Estimated by a model fitted to DFT

| Crystal | Method | Remark | Work of separation [J/m²] |
|---|---|---|---|
| P-421m BaS3 (100)/R-3m CsICl2 (11-20) interface | ML-estimated r2SCAN+rVV10 | - | 0.29 |
| P-4m2 CdZnTe2 (100) [zincblende (110)]/Pna21 ZnCl2 (010) interface | ML-estimated r2SCAN+rVV10 | - | 0.48 |
| P63/mmc Tc (10-11)/P4/mbm Nb3B2 (100) interface | ML-estimated r2SCAN+rVV10 | - | 5.35 |
| Im-3m Ra (110)/Pbcn CaNb2O6 (010) interface | ML-estimated r2SCAN+rVV10 | this method failed a lab check: work of separation | 0.99 |
| Ta (110)/ReO3 (110) (rhenium trioxide type) interface | ML-estimated r2SCAN+rVV10 | this method has passed no lab check, and failed one on pairs that react | 3.65 |
| Fd-3m Ge (100)/Pbam Ca2SnO4 (010) interface | ML-estimated r2SCAN+rVV10 | - | 1.34 |
| Ni (111)/La2SiO5 (100) (X1 oxyorthosilicate type) interface | ML-estimated r2SCAN+rVV10 | this method failed a lab check: a work of adhesion's change between two substrates | 1.22 |
| P6/mmm YSi2 (10-10)/C2/m Ni3Sn4 (001) interface | ML-estimated r2SCAN+rVV10 | - | 2.1 |
| P6/mmm NbAu2 (10-10)/P63/mmc Cd (10-10) interface | ML-estimated r2SCAN+rVV10 | - | 2.97 |
| I4/mcm TiSb2(101) on Fm-3m Li3Sb(110) | ML-estimated r2SCAN+rVV10 | this method failed a lab check: work of separation | 1.06 |
| P21212 Pd7Se4 (010)/I4/mcm Ta5Ge3 (110) interface | ML-estimated r2SCAN+rVV10 | - | 3.75 |
| P63/mmc InSe(0001) on P-1 Mg2V2O7(001) | ML-estimated r2SCAN+rVV10 | - | 0.28 |
| P6/mmm SrAg5 (10-10)/Pnma MgB4 (001) interface | ML-estimated r2SCAN+rVV10 | this method failed a lab check: work of separation | 2.71 |
| Fm-3m Cu (100)/I4/mcm Zr2Ni (211) interface | ML-estimated r2SCAN+rVV10 | - | 3.58 |
| AgMg (110)/NbC (001) (rock salt type) interface | ML-estimated r2SCAN+rVV10 | this method has passed no lab check, and failed one on pairs that react | 1.58 |
| P63/mmc Sr(10-10) on Im-3m Li(111) | ML-estimated r2SCAN+rVV10 | - | 0.83 |
| P6/mmm LaZn5 (11-21)/P42/mnm IrO2 (100) interface | ML-estimated r2SCAN+rVV10 | - | 3.62 |
| P4/mmm TaRu (101)/Pm-3m ScPt (110) interface | ML-estimated r2SCAN+rVV10 | - | 3.37 |
| Cmcm LaRh (010)/Cmcm TiSi2 (010) interface | ML-estimated r2SCAN+rVV10 | - | 2.39 |
| R-3m BaSiF6 (11-20)/Fm-3m Li2S (111) interface | ML-estimated r2SCAN+rVV10 | - | 0.39 |
| Pnma PtSi (011)/P63/mmc Cd (10-10) interface | ML-estimated r2SCAN+rVV10 | - | 1.77 |
| P6/mmm HfB2 (10-11)/C2/m BaBiO3 (111) interface | ML-estimated r2SCAN+rVV10 | this method failed a lab check: work of separation | 3.28 |
| Pnma PdSi (111)/Cmce Ga (111) interface | ML-estimated r2SCAN+rVV10 | - | 2.07 |
| P42/mnm MgH2 (110)/P-4m2 CdZnTe2 (100) [zincblende (110)] interface | ML-estimated r2SCAN+rVV10 | - | 0.69 |
| F-43m GaAs (110)/Fddd Ag2SO4 (011) interface | ML-estimated r2SCAN+rVV10 | - | 1.1 |
| Pm-3m NiAl (110)/Cmmm Nb5B6 (010) interface | ML-estimated r2SCAN+rVV10 | - | 3.89 |
| Pm-3n V3Sb (100)/Fm-3m Ag (111) interface | ML-estimated r2SCAN+rVV10 | - | 2.22 |
| I4/mmm Hf3Te2 (001)/P6/mmm YSi2 (10-11) interface | ML-estimated r2SCAN+rVV10 | - | 0.45 |
| C2/m CuAl(10-1) on P63/mmc Hf(0001) | ML-estimated r2SCAN+rVV10 | - | 3.41 |
| Cu (001)/SrO (001) (rock salt type) interface | ML-estimated r2SCAN+rVV10 | this method failed a lab check: a work of adhesion's change between two substrates | 0.98 |
| R-3m AgInO2 (01-12)/Fm-3m GeTe (100) interface | ML-estimated r2SCAN+rVV10 | - | 0.83 |
| P63/mmc Os(10-10) on P42/mnm TaO2(110) | ML-estimated r2SCAN+rVV10 | - | 2.54 |